Within ML-DFT-r2SCAN, the (201) facet of tetragonal Bi2S3 (space group P-42_1c) is found to have a surface energy γ of 0.29 J m⁻².
Within ML-DFT-PBEsol, orthorhombic CuPtCa (space group Imma) is found to have an estimated band gap of 0.00 eV.
the 4H-SiC–amorphous AlErO3 interface was studied in ML-r2SCAN with hybrid band edges (remark: a learned potential made the glass; this method failed a lab check; 4f levels left out), where its conduction band discontinuity (AlErO3 relative to 4H-SiC) equals 0.67 eV.
Within ML-DFT-r2SCAN, hexagonal Nb6AsS7 (space group P-6) is found to have a shear modulus μ of 62 GPa.
Within ML-r2SCAN+rVV10, orthorhombic PbCs3Rb3Cl8 (space group Imma) is found to have an electron band mass of 1.15 m0.
Within ML-r2SCAN+rVV10, Ca2BeAl4Se9 (space group C2) (at 300 K) is found to have a lattice thermal conductivity κ_pure of isotopically pure material of 0.92 W/mK.
F_S in orthorhombic SnCsPS4 (space group Pnma) was studied in ML-DFT-HSE06 (remark: further charges may be stable), where its (1-/0) charge transition level above the VBM equals 1.63 eV.
tetragonal Au2Zn2Ba (space group I4/mmm) was studied in ML-DFT-r2SCAN, where its shear modulus μ equals 15.4 GPa.
rhombohedral NbBa3KO6 (space group R-3c) was studied in ML-DFT-HSE06, where its estimated band gap equals 4.66 eV.
Within ML-r2SCAN+rVV10 with HSE06 band edges, F-43m BP(100) on P-4m2 CdZnTe2(100) [zincblende (110)], fit 2 is found to have a barrier height for holes going from BP to CdZnTe2 of 0.12 eV.
Within ML-DFT-r2SCAN, Nd6GeV5O24 (space group Imm2) is found to have a shear modulus μ of 44.3 GPa.
Within ML-DFT-HSE06, the (001) facet of monoclinic C17H14ClNO (space group P2_1) (from the bulk band edges) is found to have an ionization potential of 5.92 eV.
monoclinic Nb2HfO7 (space group P2_1/c) was studied in ML-r2SCAN0 (remark: without LO-TO splitting), where its highest phonon wavenumber at q = 0 (without LO–TO splitting) equals 954 cm-1.
trigonal MoCa2SrO6 (space group P31m) was studied in ML-DFT-r2SCAN, where its electron band mass equals 4.6 m0.
Interstitial S in CaS (space group Fm-3m) was studied in ML-DD-RSH-CAM (remark: further charges may be stable), where its (0/1+) charge transition level above the VBM equals 0.66 eV.
rhombohedral MgPoF6 (space group R-3) was studied in ML-DFT-r2SCAN, where its hole mass equals 4.4 m0.
Within ML-DFT-HSE06, Ag vacancy in SrAgSeF (space group P4/nmm) (remark: further charges may be stable) is found to have a (1-/0) charge transition level above the VBM of 0.04 eV.
triclinic Zn3BaAg2P2S8 (space group P1) was studied in ML-DFT-r2SCAN, where its electron band mass equals 0.81 m0.
the In0.3125Ga0.6875As0.5625Sb0.4375/Al0.5Ga0.5Sb interface, (001) orientation, at the in-plane lattice constant of InP was studied in ML-HSE06 with spin–orbit coupling (remark: this method failed a lab check), where its barrier height for holes going from In0.3125Ga0.6875As0.5625Sb0.4375 to Al0.5Ga0.5Sb equals -0.18 eV.
orthorhombic Ag3Al5Sc2Mg2 (space group Pmmm) was studied in ML-DFT-r2SCAN, where its shear modulus μ equals 49 GPa.
Within ML-DFT-r2SCAN, tetragonal ZrTa4Ge3 (space group I4/mcm) is found to have an intraband plasma frequency of 2.68 eV.
Within ML-DFT-r2SCAN, double perovskite MgBa2TeO6 is found to have a static dielectric constant κ of 14.0.
BaTiO3(11-20) (R3m)/CeO2(110) (Fm-3m) was studied in ML-r2SCAN+rVV10 (remark: this method failed a lab check), where its work of separation W_sep equals 1.34 J m⁻².
N_O in hexagonal AlInO3 (space group P6_3/mmc) was studied in ML-DFT-HSE06 (remark: further charges may be stable), where its (1-/0) charge transition level above the VBM equals 2.06 eV.